Estimated by a model fitted to DFT

Cmc21 Ge2ON2(110) on P41212 SiO2(101) by ML-estimated r2SCAN+rVV10 → work of separation W_sep 2.46 J/m2
rock-salt InTe (100)/hexagonal WSe2 (0001) by ML-estimated r2SCAN+rVV10 (remark: this method failed a lab check: work of separation) → work of separation W_sep 0.32 J/m2
spinel MgSc2S4 (110)/cubic TiPtSn (110) by ML-estimated r2SCAN+rVV10 → work of separation W_sep 1.26 J/m2
tetragonal AgGaSe2 (101)/zinc-blende ZnTe (100) by ML-estimated r2SCAN+rVV10 → work of separation W_sep 0.61 J/m2
Im-3m Ra(110) on P63mc AlN(11-20) by ML-estimated r2SCAN+rVV10 (remark: this method failed a lab check: work of separation) → work of separation W_sep 0.9 J/m2
cubic ScNiSb (110)/rhombohedral NdAlO3 (11-20) by ML-estimated r2SCAN+rVV10 → work of separation W_sep 1.41 J/m2
Pnma BeAl2O4(100) on Pnma BaCO3(100) by ML-estimated r2SCAN+rVV10 → work of separation W_sep 1.24 J/m2
Fm-3m Ca(111) on Fm-3m Rb2O(110) by ML-estimated r2SCAN+rVV10 (remark: this method failed a lab check: work of separation) → work of separation W_sep 0.77 J/m2
cubic HfC (100)/monoclinic PbTi3O7 (001) by ML-estimated r2SCAN+rVV10 (remark: this method failed a lab check: work of separation) → work of separation W_sep 1.75 J/m2
P-31c Ti3O(0001) on P21/m TiS3(001) by ML-estimated r2SCAN+rVV10 (remark: this method failed a lab check: work of separation) → work of separation W_sep 4.77 J/m2
Pt (001) on a Sr-terminated SrVO3 (001) substrate by ML-estimated r2SCAN+rVV10 (remark: this method has passed no lab check, and failed one on pairs that react) → work of separation W_sep 1.64 J/m2
I4/mcm Mo5Si3(110) on Fm-3m AcH2(110) by ML-estimated r2SCAN+rVV10 → work of separation W_sep 1.61 J/m2
fcc Cu (100)/hexagonal Co (10-11) by ML-estimated r2SCAN+rVV10 → work of separation W_sep 3.62 J/m2
orthorhombic Ti6Ge5 (010)/cubic LaAlO3 (110) by ML-estimated r2SCAN+rVV10 (remark: this method failed a lab check: work of separation) → work of separation W_sep 2.3 J/m2
Ce (001) on a HfSi (210) substrate by ML-estimated r2SCAN+rVV10 (remark: this method has passed no lab check, and failed one on pairs that react) → work of separation W_sep 2.46 J/m2
bcc Li (100)/B20 PdGa (100) by ML-estimated r2SCAN+rVV10 → work of separation W_sep 2.04 J/m2